A fitted model's guesses for materials that may not exist (not calculations).

[ML-HSE06] BaPbCr2O5 (barium lead chromium oxide) (P4/nmm): predicted band-gap energy = 2.15 eV
[ML-DD-r2SCANH with spin-orbit coupling] Ba5As3H (Cc): predicted band-gap energy = 1.74 eV
[ML-HSE06] Ca7BaBi8F48 (calcium barium bismuth fluoride) (Ima2): predicted band-gap energy = 0.34 eV
[ML-HSE06] Rb2CaCeO4 (rubidium calcium cerium oxide) (P2/m): predicted band-gap energy = 4.02 eV
[ML-HSE06] Sr2MnSbO6 (P-1): predicted band-gap energy = 2.35 eV
[ML-HSE06] La2Ga7Ag4Pt7 (P-1): predicted band-gap energy = 0.00 eV
[ML-HSE06] Sr4GaS (strontium gallium sulfide) (Pmmn): predicted band-gap energy = 0.00 eV
[ML-HSE06] Mn(PO4)F (P-1): predicted band-gap energy = 2.04 eV
[ML-HSE06] Cr3H21N8F18 (P-62c): predicted band-gap energy = 1.89 eV
[ML-QSGW] Cu5Si5Pd2 (P-1): predicted band-gap energy = 0.20 eV
[ML-HSE06] HgAt3 (C2/m): predicted band-gap energy = 1.36 eV
[ML-HSE06] NaCd2InS4 (R32): predicted band-gap energy = 2.51 eV
[ML-HSE06] Na2Yb(GeO3)2F (C2/c): predicted band-gap energy = 5.09 eV
[ML-HSE06] Ag2Mo3O10 (P21/c): predicted band-gap energy = 2.99 eV
[ML-GW (G0W0@r2SCAN)] CuPd3O4 (copper palladium oxide) (Pmna): predicted band-gap energy = 1.10 eV
[ML-GW (G0W0@HSE06)] NaBaP3O9·3H2O (P-1): predicted band-gap energy = 9.82 eV